ML estimates (not calculations).

ML-r2SCAN+rVV10 and r2SCAN gives Ba₂LaIn₂Sb₃Se₁₁ [Cmc2₁] a highest polar longitudinal frequency of 245 cm-1. ML-r2SCAN+rVV10 and r2SCAN predicts that Rb₂Se₅ [P2₁2₁2₁] has a highest polar longitudinal frequency of 253 cm-1. ML-DFT-r2SCAN predicts that BiAs₇O₁₉ [P6₃22] has a highest polar longitudinal frequency of 922 cm-1. ML-r2SCAN+rVV10 and r2SCAN predicts that K3MgIn3Br8 [P-4m2] has a highest polar longitudinal frequency of 248 cm-1. ML-r2SCAN+rVV10 and r2SCAN predicts that Ba₂PdH₄ [I4/mmm] has a highest polar longitudinal frequency of 1413 cm-1. ML-r2SCAN and r2SCAN+rVV10 predicts that Fr₂HgS₂ [Pbam] has a highest polar longitudinal frequency of 390 cm-1. ML-DFT-r2SCAN predicts that Cs6Zn4H6Se9Cl12O22 [Cmc21] has a highest polar longitudinal frequency of 3317 cm-1. ML-r2SCAN and r2SCAN+rVV10 predicts that K₃NaBr₄ [Cmmm] has a highest polar longitudinal frequency of 181 cm-1. ML-r2SCAN+rVV10 and r2SCAN predicts that C₂H₃Cl₃ [Pnma] has a highest polar longitudinal frequency of 2878 cm-1. ML-r2SCAN+U and HSE06 gives LaTaMoO₆ [P312] a highest polar longitudinal frequency of 744 cm-1. ML-DFT-r2SCAN gives Rb2Sr(CO3)2 [R-3m] a highest polar longitudinal frequency of 1517 cm-1. ML-r2SCAN and r2SCAN+rVV10 gives CsHoTe₂ [R3̄m] a highest polar longitudinal frequency of 159 cm-1. ML-r2SCAN and r2SCAN+rVV10 gives BrOF₃ [P2₁2₁2₁] a highest polar longitudinal frequency of 907 cm-1. ML-r2SCAN+rVV10 and r2SCAN predicts that SrHBr [P3221] has a highest polar longitudinal frequency of 1099 cm-1. ML-DFT-r2SCAN gives SrZrV₂O₈ [P3̄m1] a highest polar longitudinal frequency of 1014 cm-1. ML-r2SCAN and r2SCAN+rVV10 gives Ba₆TeS₅ [C2/m] a highest polar longitudinal frequency of 243 cm-1.